Estimates, from a fitted model

# ML-estimated lattice parameter a [Å]; ML-estimated atomic volume Ω [Å³/atom]; ML-estimated thermal conductivity [W m⁻¹ K⁻¹]
Sm0.8Y0.2S (Fm-3m) is 6.43, 22, 18
RhOF (P4/nmm) is 4.311, 11.1, 11
MgMnPd2 (Pm-3m) is 4.906, 15.4, 53
ErCo4Cu3O12 (Im-3) is 7.49, 9.2, 6.0
AlGe4Te8 (F-43m) is 9.11, 31, 1.0
Y8P2Se15 (I41cd) is 10.87, 24, 1.0
Cs2Mg2Be3F12 (P213) is 9.12, 14.4, 1.8
YZr2N3 (P-3m1) is 3.790, 12.7, 53
K2Mg4.2TaMn1.8 (Fm-3m) is 8.57, 27, 7.1
BaPrFeCu0.97Zn0.03O5.15 (P4/mmm) is 3.901, 13.0, 3.9
Ta4.2Nb0.8Si3 (I4/mcm) is 7.00, 15.7, 19
La0.743Mo2.59Ni1.41Sb12 (Im-3) is 10.03, 23, 1.9
CaW0.2Mo0.8O4 (I41/a) is 5.285, 13.0, 3.3
Ce10Fe5Cl4 (I4/mcm) is 7.60, 25, 1.4
Rb2TeMo3O12 (P63) is 7.27, 15.7, 1.1
TiGe0.7Ru0.3O4 (I41/a) is 4.805, 10.1, 3.7
TaTe24F3 (R3m) is 9.55, 32, 0.8
LiCdAs (P4/nmm) is 5.937, 20, 4.2
ZnPdS3 (R-3) is 7.55, 18.9, 4.4
CeReSi (P4/nmm) is 4.227, 21, 4.9
Li2SnF6 (lithium hexafluorostannate) (P42/mnm) is 5.108, 11.2, 5.3
Co3.25Mn0.75B6O13 (I-43m) is 9.51, 9.1, 8
HgH (mercury(I) hydride) (I4/mmm) is 3.739, 16.1, 10
SrZn2Si (R-3m) is 4.421, 22, 17
K4BaSe3O12 (Im-3m) is 7.11, 17.2, 1.2
CsGdSe2 (R-3m) is 4.271, 33, 1.4
Cr3Ge3Ni3V (Fm-3m) is 7.40, 12.8, 2.8
GdPt2Ge2 (I4/mmm) is 4.300, 18.3, 14
SrLi2Sn (Fm-3m) is 7.24, 24, 1.7
Cs2TaH6O6 (Ia-3) is 9.66, 13.5, 0.8
Ti4CrSb2 (I4/mcm) is 9.99, 18.0, 2.6
Co0.08Mn0.92 (P4132) is 7.14, 12.7, 5.4